Estimated by a model fitted to DFT

When He interstitial with charge 0 in β-Ga2O3 is calculated with ML-HSE06, the diffusion barrier is 0.37 eV.

We ran surrogate HSE06 on Ga substituting for C with interstitial H as its nearest neighbour in 4H-SiC and found that its binding energy (positive if they attract) (Ga_C(-1) + H_i(-1) → Ga_C–H_i(-2)) is -0.38 eV.

When the -1 state of the Al interstitial in HfO2 (P21/c) (monoclinic) is calculated with ML-predicted r2SCAN, the rate-limiting migration barrier is 2.15 eV.

We ran ML-HSE06 on a complex of beryllium on the aluminum site and lanthanum replacing an aluminum atom in α-Al2O3 (R-3c) and found that its complex binding energy, Be_Al(+1) + La_Al(+1) → Be_Al–La_Al(+2) is 1.05 eV.

We ran estimated HSE06 on Hf replacing a Ga atom paired with a Ga atom at an interstitial site in wurtzite GaN (P63mc) and found that its binding energy (positive if they attract) (between neutral defects) is 0.65 eV.

When Hf_i in charge state +2 in AlN (wurtzite) is calculated with ML-predicted r2SCAN, the migration barrier is 2.11 eV.

When one Ga atom in place of a host O atom paired with the B_Si substitutional defect at nearest-neighbour distance in α-quartz SiO2 is calculated with surrogate HSE06, the binding energy (positive if they attract) (B_Si(+1) + Ga_O(+3) → B_Si–Ga_O(+4)) is 4.34 eV.

We ran estimated HSE06 on the B-on-Zr substitution and Mo on the Zr sublattice on neighbouring sites in monoclinic ZrO2 and found that its energy gain upon B_Zr(0) + Mo_Zr(+2) → B_Zr–Mo_Zr(+2) is 0.56 eV.